Formula & Method & Remark & Interfacial work of separation [J/m²] \\
\hline
HfMo2 (111) grown on AlGaAs2 (100) [zincblende (110)] & ML-r2SCAN+rVV10 & this method failed a lab check & 3.14 \\
Pm-3m SrTl(100) on Pnma BaRuO3(010) & ML-r2SCAN+rVV10 & this method failed a lab check & 3.68 \\
InGaP2 (001) [zincblende (100)] grown on Hf (10-11) & ML-r2SCAN+rVV10 & this method failed a lab check & 3.26 \\
rhombohedral BaTiO3 (11-20) grown on c-BN (110) & ML-r2SCAN+rVV10 & this method failed a lab check & 1.41 \\
CuSe2 (010) grown on Y3Al5O12 (110) & ML-r2SCAN+rVV10 & this method failed a lab check & 0.80 \\
Sc3InN (111) grown on CaMg2N2 (0001) & ML-r2SCAN+rVV10 & this method failed a lab check & 1.43 \\
TaN (10-10) [P-6m2] grown on CdAs2 (100) & ML-r2SCAN+rVV10 & this method failed a lab check & 0.68 \\
SrPd2 (110) grown on CuCl (110) & ML-r2SCAN+rVV10 & this method failed a lab check & 1.53 \\